an ML model of a dielectric-dependent hybrid+SOC gives a β-Al1.25In0.5Ga0.25O3/β-Al0.25In0.25Ga1.5O3 heterostructure on a (010) β-Al0.75Ga1.25O3 substrate (remark: this method failed a lab check) a hole barrier from the first layer into the second of -0.1 eV. an ML model of a dielectric-dependent hybrid+SOC predicts that a SrZrO3/SrSn0.5Ti0.5O3 heterostructure on a (001) SrTiO3 substrate (remark: this method failed a lab check) has a hole barrier from the first layer into the second of 0.0 eV. an ML model of a dielectric-dependent hybrid+SOC gives a LaInO3/Sr0.5Pb0.5HfO3 heterostructure on a (001) BaZr0.75Hf0.25O3 substrate (remark: this method failed a lab check) a hole barrier from the first layer into the second of -0.5 eV. an ML model of a dielectric-dependent hybrid+SOC gives a LaGa0.5Sc0.5O3/LaScO3 heterostructure on a (001) LaScO3 substrate (remark: this method failed a lab check) a hole barrier from the first layer into the second of 0.0 eV. an ML model of a dielectric-dependent hybrid+SOC gives Ba0.5Ca0.5Hf0.75Ge0.25O3/KTaO3 on BaSnO3(001) (remark: this method failed a lab check) a hole barrier from the first layer into the second of -0.4 eV. an ML model of a dielectric-dependent hybrid+SOC predicts that a β-Al0.75Ga1.25O3/β-Al1.5In0.5O3 heterostructure on a (001) β-Ga2O3 substrate (remark: this method failed a lab check) has a hole barrier from the first layer into the second of 0.2 eV. an ML model of a dielectric-dependent hybrid+SOC predicts that a β-Ga2O3/β-Al1.5Ga0.5O3 heterostructure on a (010) β-Ga2O3 substrate (remark: this method failed a lab check) has a hole barrier from the first layer into the second of 0.1 eV. an ML model of a dielectric-dependent hybrid+SOC predicts that a K0.5Na0.5NbO3/PbZr0.25Ge0.75O3 heterostructure on a (001) SrTiO3 substrate (remark: this method failed a lab check) has a hole barrier from the first layer into the second of -0.8 eV.